Surrogate-model predictions

crystal, theory, remark, result
CuPd(110) on Ti-ended CaTiO3(010) (orthorhombic perovskite structure), ML-r2SCAN+rVV10, this method failed a lab check: a work of adhesion's change between two substrates, interface separation energy 1.27 J/m²
rhombohedral SrSn2As2 (0001)/hexagonal LaZn5 (10-10), ML-r2SCAN+rVV10, -, work of separation per unit area 1.28 J/m²